{"formula": "NiP4O11", "sg": "P-1", "xc": "ML-r²SCAN+U", "remark": "without LO-TO splitting", "top zone-centre optical mode [cm-1]": 1370}
{"formula": "Cd2Sn3Se6S2", "sg": "P4322", "case": "(100) surface", "xc": "ML-r²SCAN+rVV10", "surface energy per unit area [J/m2]": 0.44}
{"formula": "Y6Sc5ZnInRu4", "sg": "P4/mmm", "xc": "ML-DFT-r2SCAN", "formation energy [eV per atom]": -0.44}
{"formula": "amorphous SiO2/HfO2 gate stack with 50% Eu–50% V oxide dipole layer", "xc": "ML-DFT-r2SCAN", "remark": "a learned potential made the glass; this method failed a lab check; the HfO2 is largely crystalline", "V_th shift [V]": -0.274}
{"formula": "In6TeO12", "sg": "R-3", "case": "C at the O position", "xc": "ML-r²SCAN with HSE06 band edges", "remark": "further charges may be stable", "trap level E_t − E_v (0/-) [eV]": 2.86}
{"formula": "Sc6Sn3Se8S4", "sg": "Pc", "xc": "ML-DFT-r2SCAN", "shear modulus of elasticity [GPa]": 26.2}
{"formula": "Ba2Ca3As2O2", "sg": "Cm", "xc": "ML-DFT-r2SCAN", "static dielectric constant": 19.4}
{"formula": "ClVOF4(010) slab", "sg": "Fdd2", "case": "from the bulk band edges", "xc": "ML-DFT-HSE06", "ionization potential [eV]": 9.63}